I6 In1 Sc1 Tl2 [Pca2₁] by ML-r2SCAN+rVV10 => atomic volume 41.2 Å³ per atom
Pd1 Sb2 Zn1 [P-3m1] by ML-r²SCAN => atomic volume 21.8 Å³ per atom